These calculated values have been blurred a little, so none is exact

Q: What does approximate HSE06 give for Ga on Si's site next to Sc on Si's site in 4H-SiC?
A: The reaction energy gain for Ga_Si(0) + Sc_Si(0) → Ga_Si–Sc_Si(0) is -0.12 eV.

Task: estimate the approximate HSE06 result for C on O's site next to Ge on Ga's site in β-Ga2O3.
Answer: energy gain upon C_O(-2) + Ge_Ga(+1) → C_O–Ge_Ga(-1) 1.48 eV

Q: What does approximate HSE06 give for a Li interstitial beside C in place of one N atom in wurtzite GaN?
A: The ε(+1/0) referenced to the valence band edge is 0.26 eV.

Q: What does approximate HSE06 give for the Ga_Zn substitutional defect directly beside Si at a site normally held by Ga in InGaZnO4 in P2/m (an ordered alloy)?
A: The binding energy with pair and constituents neutral is -0.45 eV.